We used a machine-learned model to estimate what the named method would give for every value below; these are not calculations or measurements. Some random noise has been added.

With the ML-HSE06 functional, the binding energy of the complex (positive means attraction) for neutral pair from neutral constituents for interstitial Li next to interstitial Ru in rutile GeO2 (P42/mnm) works out to 0.4 eV.
For Mo(110) in contact with A-type sesquioxide-structured La2O3(0001) across an interface containing 2.8 C atoms per square nanometre (remark: this method failed a lab check: a work of adhesion's change between two substrates), the work of adhesion (energy per area to part the interface into relaxed surfaces, leaving the impurity where the energy is lower) expected from ML-r2SCAN+rVV10 is 1.45 J m⁻².
With the ML-HSE06 functional, the binding energy of the complex (positive if bound) for neutral pair from neutral constituents for an Ag interstitial complexed with substitutional vanadium on the Zn site in cubic ZnTe works out to about 0.8 eV.
The short answer is that the ML-r2SCAN impurity-modified work of separation for the Cu3Au(111)/ZrO2(101) (tetragonal zirconia type) junction incorporating an amount of Cl equivalent to 1/3 ML (remark: not checked against measurements) is 0.19 J m⁻².
The binding energy (positive if they attract) (between neutral defects) for a defect pair of interstitial Mo and interstitial vanadium in 2H-WS₂, according to ML-HSE06, is 1.0 eV.
Method: ML-r2SCAN+rVV10; property: relaxed adhesion energy (work per area to split the interface, minimized over which surface keeps the impurity); structure: Sc-terminated aluminium diboride-structured ScB2(0001) coated with Cu(111), with 2.6 Ti atoms per square nanometre at the boundary (remark: this method has passed no lab check, and failed one on pairs that react); value: 3.7 J m⁻².
Method: ML-HSE06; property: pairing energy (positive if bound) for neutral defects; structure: a Si atom occupying an O lattice site adjacent to a Te atom occupying an O lattice site in beta-Ga2O3 (#12); value: about -0.3 eV.
When the Ir(111)-on-rutile-structured RuO2(110) interface carrying 1.3e15 atoms/cm² of N (remark: not checked against measurements) is treated with ML-r2SCAN, the relaxed separation work is 0.14 J m⁻².
What does ML-r2SCAN+rVV10 give for the relaxed adhesion energy (work per area to split the interface, minimized over which surface keeps the impurity) of β-YF3-structured YF3(001) coated with Sn(100), with a sheet density of 9.2e14 F atoms per cm² at the boundary (remark: this method failed a lab check: a work of adhesion's change between two substrates)? about 1.1 J m⁻².
